Estimated by a model fitted to DFT

With ML-predicted r2SCAN+rVV10, we obtain for Pnma Ni2Si(001) on P63/mmc CuS(0001) a work of separation (WoS) of 2.01 J m-2.
With ML-predicted r2SCAN+rVV10, we obtain for Fm-3m Rh2P(100) on P63/mmc PdTe(10-10) a work of separation (WoS) of 2.64 J m-2.